Machine-learned estimates follow: all values approximate what the named method would give, and none is a calculation or measurement. Some random noise has been added.

Note that the ML-predicted HSE06 defect-defect binding energy for In at a site normally held by Mo as a nearest neighbour of the Mo vacancy in MoS2 monolayer (remark: all defects neutral) is 0.93 eV.
Modelling the La/Si(110) heterointerface hosting the B-on-Si substitution (remark: an idealized interface) with ML-predicted r2SCAN, one finds that the dopant segregation energy (best interface site relative to the semiconductor interior, negative if the interface is preferred) is -1.2 eV.
The predicted complex binding energy (neutral defects, positive if bound) for the complex formed by an interstitial Pt atom and Pt replacing Si in zinc-blende Si0.5Ge0.5 (F-43m, #216, ordered alloy phase), using ML-predicted HSE06, is 1.5 eV.
The ML-predicted HSE06 prediction for the interstitial binding energy (relative to the existing neutral cluster and a distant neutral interstitial, positive if bound) of interstitial Au held at the Ge4V cluster in diamond cubic Si (Fd-3m) is 4.9 eV.
Property: pair binding energy (> 0 is attractive) for neutral defects; system: a nearest-neighbor C_{Si}–Al_{i} pair in zincblende Si0.5Ge0.5 (F-43m, ordered mixed crystal); ML-predicted HSE06 value: 1.1 eV.
For the incremental binding energy (separate cluster and interstitial minus the combined complex, all neutral) of Fe at an interstitial site attached to a vacancy with four Si on neighbouring lattice sites in Ge, ML-predicted HSE06 yields 4.2 eV.
If ML-predicted HSE06 is used for the Nb–As complex (Nb_i–As_N) in wurtzite AlN (P63mc), the resulting binding energy (positive if they attract) (between neutral defects) is about 1.4 eV.
